Hf3Sb/a-HfSiO4 interface
functional: ML-r²SCAN
remark: a learned potential made the glass
work of adhesion W_ad for rigid separation: 1.56 J/m²

Y (0001)–monolayer BiOI interface
functional: ML-r2SCAN+rVV10 with HSE06 band edges
remark: this method failed a lab check
electron injection barrier: -0.76 eV

triclinic RbMn2VCuO7 (space group P-1)
functional: ML-PBEsol
shear modulus of elasticity: 29.1 GPa

tetragonal AgMg2GaTe4 (space group I-42m), iron substitutional on magnesium (FeMg)
functional: ML-r2SCAN+rVV10 with HSE06 band edges
remark: further charges may be stable
(1+/0) donor level above the valence band: 0.38 eV

FeOs2NiN (space group Cmcm), (112) surface
functional: ML-r2SCAN+rVV10
work function Φ: 5.16 eV

Ba12Zr3Ga3Bi3As (space group I-4m2)
functional: ML-r²SCAN
formation energy from the elements: -0.65 eV/atom

La2AlTe (space group Cmcm), Te migration by the vacancy mechanism, charge: -2, path: the easiest
functional: ML-r2SCAN+rVV10 on a learned potential's paths
E_m: 1.88 eV

Td-MoTe2–monolayer Bi2Te3 interface
functional: ML-r2SCAN+rVV10 with HSE06 band edges
remark: this method failed a lab check
electron injection barrier: -0.20 eV

SrAu2(SO4)4 (space group Fddd)
functional: ML-r²SCAN
valence-band hole effective mass: 7.6 m_e

trigonal Ta2NS2 (space group P-3m1)
functional: ML-r2SCAN+rVV10
shear modulus of elasticity: 46.1 GPa

GaAs/Zn0.875Cd0.125Se on Ge(110)
functional: ML-HSE06 + spin-orbit coupling
remark: this method failed a lab check
conduction band lineup (Zn0.875Cd0.125Se measured from GaAs): -0.03 eV

In2Se3 (10-10) on an AgAlS2 (101) substrate
functional: ML-r2SCAN+rVV10
remark: this method failed a lab check
work of separation W_sep: 0.69 J/m²

PdSn on diamond(111)
functional: ML-r2SCAN with HSE06 band edges
remark: this method failed a lab check
electron injection barrier: 4.15 eV

cubic Ho4GaS3 (space group Pm-3m)
functional: ML-PBEsol + spin-orbit coupling
electrical resistivity at 300 K: 23.3 μΩ-cm

GaAs0.875P0.125/GaAs0.1875P0.8125 on GaAs(001)
functional: ML-HSE06 + spin-orbit coupling
remark: this method failed a lab check
conduction band lineup (GaAs0.1875P0.8125 measured from GaAs0.875P0.125): 0.04 eV

In0.875Ga0.125As0.625P0.375/InP on GaP(110)
functional: ML-HSE06 + spin-orbit coupling
remark: this method failed a lab check
conduction band lineup (InP measured from In0.875Ga0.125As0.625P0.375): 0.21 eV